A fitted model's guesses for materials that may not exist (not calculations).

- CrP in #216: ML-DFT (r2SCAN) size of the spin polarisation at Fermi level 83 %
- ZnAl2SeS3 in #1: ML-DFT (r2SCAN) electron polaron binding 32 meV